Estimates, from a fitted model

# ML-estimated point of fusion [K]; ML-estimated thermal conductivity [W/(m K)]; ML-estimated Debye temperature [K]; ML-estimated indentation hardness [HV]; ML-estimated enthalpy of formation from the elements [eV/atom]
Cs3MgAl3Bi4Te13 is 957, 0.35, 140, 110, -0.63
Cs7La4SnBr21 is 998, 0.34, 130, 66, -2.1
CrAlY3S7 is 1671, 1.1, 330, 460, -1.9
Nd6CoSi2O14 is 2044, 1.9, 420, 800, -3.4
monoclinic ZrH4 (P2/c) is 1038, 11, 560, 556, -0.34
orthorhombic La0.97In0.03Cu0.4Te2 (Pbcm) is 1541, 0.9, 210, 220, -1.3
GdGeBr5 is 682, 0.56, 150, 90, -1.5
SnFeZr is 1680, 5.5, 350, 678, -0.46